These calculated values have been blurred a little, so none is exact

approximate HSE06 hybrid DFT predicts that In on Si's site next to Sn on Si's site in diamond cubic Si in Fd-3m has a binding energy for In(Si)[-1] + Sn(Si)[0] ⇌ (In(Si)–Sn(Si))[-1] (energy released on pairing) of -0.2 eV.
approximate HSE06 hybrid DFT predicts that a defect pair of a sulfur-for-carbon substitution and a vanadium-for-silicon substitution in 4H-silicon carbide in #186 has a binding energy for S(C)[+1] + vanadium(Si)[-1] ⇌ (S(C)–vanadium(Si))[0] (energy released on pairing) of 2.05 eV.
approximate HSE06 hybrid DFT predicts that a defect pair of an aluminum-for-hafnium substitution and a tantalum-for-hafnium substitution in polar orthorhombic hafnium oxide in #29 has a binding energy for Al(Hf)[0] + Ta(Hf)[+1] ⇌ (Al(Hf)–Ta(Hf))[+1] (energy released on pairing) of 0.4 eV.
approximate HSE06 hybrid DFT gives a defect pair of a magnesium-for-boron substitution and a boron-site vacancy in h-boron nitride in #194 (remark: Mg_B–v_B(-1) has rearranged away from the named sites; Mg_B–v_B(-2) may not be converged; Mg_B–v_B can rearrange into a lower defect) an E(-1/-2) - E_VBM of 2.91 eV.
approximate HSE06 hybrid DFT gives a defect pair of a fluorine-for-oxygen substitution and an oxygen-site vacancy in sapphire (alumina) (remark: F_O–v_O(-2) has rearranged away from the named sites) an E(-1/-2) - E_VBM of 7.82 eV.
approximate HSE06 hybrid DFT predicts that a defect pair of a gallium-for-zirconium substitution and an oxygen-site vacancy in monoclinic zirconia has a binding energy for Ga(Zr)[-1] + V(O)[+2] ⇌ (Ga(Zr)–V(O))[+1] (energy released on pairing) of 1.15 eV.
approximate HSE06 hybrid DFT predicts that a defect pair of a beryllium-for-aluminum substitution and a titanium-for-aluminum substitution in aluminum nitride has a binding energy for E_F at the CBM (energy released on pairing) of -0.56 eV.
approximate HSE06 hybrid DFT gives a defect pair of an aluminum-for-gallium substitution and a boron-for-gallium substitution in gallium nitride a binding energy for Al(Ga)[0] + B(Ga)[0] ⇌ (Al(Ga)–B(Ga))[0] (energy released on pairing) of -0.36 eV.
approximate HSE06 hybrid DFT gives B on Ga's site next to interstitial H in zinc-blende GaAs in F-43m a binding energy for neutral defects (energy released on pairing) of 1.3 eV.
approximate HSE06 hybrid DFT predicts that Na on Zn's site next to a vacancy of O in wurtzite ZnO in P63mc has an E(+1/-1) - E_VBM of 2.3 eV.
approximate HSE06 hybrid DFT gives a defect pair of a hafnium-for-silicon substitution and interstitial oxygen in alpha-quartz silica (remark: Hf_Si–O_i(+1) is lower with its parts further apart) an E(+1/0) - E_VBM of 1.24 eV.
approximate HSE06 hybrid DFT gives Al on Zr's site next to Sr on Hf's site in HfZrO4 in Pc (an ordered alloy) a binding energy for Al(Zr)[-1] + Sr(Hf)[-2] ⇌ (Al(Zr)–Sr(Hf))[-3] (energy released on pairing) of -0.17 eV.